Values estimated by a neural network for real and hypothetical materials (not calculations).

Within ML-r2SCAN+rVV10, Pbcn W2C(010) on I41/a BaWO4(001) (remark: this method failed a lab check) is found to have an ideal work of separation (W_sep) of 1.89 J/m^2.
Rh₂MnZn (space group P4/mmm, #123) was studied in ML-r2SCAN, where its intraband plasma frequency equals 4.10 eV.